Formula	Space group	System	Theory	Remark	Result
Ba0.5Sr0.5Zr0.5Sn0.5O3/Ba0.5Pb0.5Zr0.5Hf0.5O3 on Ba0.5Pb0.5Zr0.5Hf0.5O3(001)	-	-	an ML model of a dielectric-dependent hybrid+SOC	this method failed a lab check	electron barrier from the first layer into the second -1.1 eV
crystalline Ta3ZnN4 on amorphous HfO2 with 2 O/nm² between them	-	-	ML-r2SCAN	a learned potential made the glass	unrelaxed work of separation 2.5 J/m²
Eu-Co-Ni compound Eu2Co3Ni7	P6/mmm, #191	-	ML-r2SCAN	-	shear modulus 61 GPa
amorphous Zr73C14Mo13	-	-	ML-r2SCAN	a learned potential made the glass	formation energy -0.1 eV/atom
amorphous Al0.56Ta0.3Sr0.14O1.73	-	-	an ML model of a learned potential	-	density 5.0 g/cm³
C(111) (diamond type)–Ga(010) interface	-	-	ML-r2SCAN+rVV10 with HSE06 band edges	-	electron barrier 3.9 eV
bilayer BiSBr	-	-	ML-r2SCAN+rVV10	this method failed a lab check	work of separation 0.24 J/m²
RuAl(100)/GaAs(100), lattice match 2	-	-	ML-r2SCAN+rVV10	this method failed a lab check	work of separation 4.3 J/m²
amorphous Al0.63Si0.32P0.05O1.71	-	-	ML-r2SCAN	a learned potential made the glass	static dielectric constant 6.4
nickel gallium oxide (Ni2Ga2O5)	P222_1, #17	(121) face, from the bulk band edges	ML-r2SCAN+U	-	ionization energy 6.5 eV
aluminum bismuth boride (AlBiB10)	I4/m, #87	(001) face	ML-r2SCAN+rVV10	-	ionization energy 4.6 eV
Cu1 Fe2 O14 V4	P2_1/c, #14	-	ML-r2SCAN+U	without LO-TO splitting	highest zone-center phonon frequency 1003 cm-1
Ag(100)/RbO(011)	-	-	ML-r2SCAN+rVV10	this method failed a lab check	work of separation 0.4 J/m²
Sr3Au/a-Al2O3 stack, with 4.5 O/nm² at the interface	-	-	ML-r2SCAN	a learned potential made the glass	unrelaxed work of separation 2.4 J/m²
AlN(0001)A/t-HfO2(101) stack	-	-	ML-r2SCAN+rVV10 with HSE06 band edges	-	valence offset (film less substrate) 1.0 eV
amorphous In50Sn24Ga17Zn9 oxide	-	-	ML-r2SCAN+rVV10	a learned potential made the glass	density 6.5 g/cm³